Estimates for ideal, clean interfaces

ScAs (100) (Fm-3m) on ZrB12 (111) (Fm-3m) was studied in ML-estimated r2SCAN+rVV10, where its work of separation equals 2.18 J/m².
Within ML-estimated r2SCAN+rVV10, P63/mmc Mg(0001) on R-3m Ge4As2Te7(0001) (remark: this method failed a lab check: work of separation) is found to have a work of separation of 0.65 J/m².
Within ML-estimated r2SCAN+rVV10, ZrN (100) (Fm-3m) on Ta2N (10-10) (P-31m) is found to have a work of separation of 2.95 J/m².
P-4m2 InGaSb2(100) [zincblende (110)] on R-3m KNdS2(10-14) was studied in ML-estimated r2SCAN+rVV10, where its work of separation equals 0.41 J/m².
Within ML-estimated r2SCAN+rVV10, CuSe2 (010) (Pnnm) on InGaO3 (0001) (P63/mmc) (remark: this method failed a lab check: work of separation) is found to have a work of separation of 0.32 J/m².
Within ML-estimated r2SCAN+rVV10, MgPd (111) (Pm-3m) on NiAl (111) (Pm-3m) is found to have a work of separation of 3.21 J/m².
Within ML-estimated r2SCAN+rVV10, ZrGe (110) (Pnma) on LaTaO4 (100) (P21/c) (remark: this method failed a lab check: work of separation) is found to have a work of separation of 1.48 J/m².
Ca (111) (Fm-3m) on NdZn (111) (Pm-3m) was studied in ML-estimated r2SCAN+rVV10, where its work of separation equals 1.62 J/m².
MgGeAs2 (001) (I-42d) on LaSF (001) (P4/nmm) was studied in ML-estimated r2SCAN+rVV10, where its work of separation equals 0.75 J/m².
the interface between Ir (111) and LaAlO3 (10−10) was studied in ML-estimated r2SCAN+rVV10 (remark: this method failed a lab check: a work of adhesion's change between two substrates), where its work of separation equals 1.27 J/m².
Within ML-estimated r2SCAN+rVV10, Nb2AlC (10-10) (P63/mmc) on PdHg (110) (P4/mmm) is found to have a work of separation of 1.85 J/m².
Within ML-estimated r2SCAN+rVV10, Ca(111) on W-ended W2B(001) (CuAl2 structure) (remark: this method has passed no lab check, and failed one on pairs that react) is found to have a work of separation of 2.44 J/m².
Be (10-11) (P63/mmc) on Bi2O2Se (101) (I4/mmm) was studied in ML-estimated r2SCAN+rVV10 (remark: this method failed a lab check: work of separation), where its work of separation equals 0.78 J/m².
Within ML-estimated r2SCAN+rVV10, Co2Al9 (001) (P21/c) on LaAsTe (101) (Pnma) (remark: this method failed a lab check: work of separation) is found to have a work of separation of 0.99 J/m².
Within ML-estimated r2SCAN+rVV10, Hf5Si3 (10-11) (P63/mcm) on Sc5Ge3 (10-10) (P63/mcm) is found to have a work of separation of 2.92 J/m².
MoN (11-20) (P63mc) on Pd2B (101) (Pnnm) was studied in ML-estimated r2SCAN+rVV10, where its work of separation equals 3.5 J/m².
Within ML-estimated r2SCAN+rVV10, Pm-3m LaPb3(111) on Fm-3m Cu(100) is found to have a work of separation of 2.02 J/m².
Within ML-estimated r2SCAN+rVV10, YGa2 (0001) (P6/mmm) on AlB2 (10-11) (P6/mmm) is found to have a work of separation of 2.54 J/m².
Within ML-estimated r2SCAN+rVV10, Ag2GeS3 (100) (Cmc21) on CuGaS2 (101) (I-42d) is found to have a work of separation of 0.55 J/m².
the interface between La (001) and Ti2N (101) was studied in ML-estimated r2SCAN+rVV10 (remark: this method has passed no lab check, and failed one on pairs that react), where its work of separation equals 2.45 J/m².
Within ML-estimated r2SCAN+rVV10, P21/m TaSe3(001) on Pm-3m CoAl(110) is found to have a work of separation of 1.63 J/m².
Within ML-estimated r2SCAN+rVV10, TaRu (101) (P4/mmm) on Ti8C5 (01-12) (R-3m) is found to have a work of separation of 4.02 J/m².
Ti3InN (100) (Pm-3m) on TbHg (110) (Pm-3m) was studied in ML-estimated r2SCAN+rVV10, where its work of separation equals 2.66 J/m².
Within ML-estimated r2SCAN+rVV10, CoSn2 (101) (I4/mcm) on ScSb (100) (Fm-3m) is found to have a work of separation of 0.95 J/m².